SrxCa1−xHfO3 (x = 0.5)/SrSnxTi1−xO3 (x = 0.75), strained to KTaO3 (001) was studied in an ML model of a dielectric-dependent hybrid + spin-orbit coupling (remark: this method failed a lab check), where its CBO (SrSn0.75Ti0.25O3 relative to Sr0.5Ca0.5HfO3) equals -1.13 eV.

Within ML-DFT-r2SCAN, a crystalline Mo3Ti gate electrode on a-SiO2 (remark: a learned potential made the glass; this method failed a lab check) is found to have a WF_eff of 4.10 eV.

aluminum orthotantalate (P2_1/c) was studied in ML-DFT-r2SCAN, where its bulk modulus B equals 239 GPa.

Cu(111) on KMgF3(110) (cubic perovskite structure) was studied in ML-r²SCAN+rVV10 (remark: this method failed a lab check), where its work of separation equals 0.51 J/m^2.

a TaPd2 contact to BeTe(110) was studied in ML-DFT-r2SCAN, where its specific interfacial energy equals 0.91 J/m^2.

Substitutional gallium on the zinc site in MgZnO2 (magnesium zinc oxide) (R-3m) (growth conditions most conducive to defect formation) was studied in ML-r²SCAN with HSE06 band edges (remark: further charges may be stable), where its defect formation energy at mid-gap equals -0.51 eV.

Ag2 S1 Se2 Te1 (Cc) was studied in ML-r²SCAN and r²SCAN+rVV10, where its ε(0) equals 19.0.

Within ML-DFT-HSE06, the (001) surface of PdP10 (I41/amd) (from the bulk band edges) is found to have a valence band maximum below the vacuum level of 5.71 eV.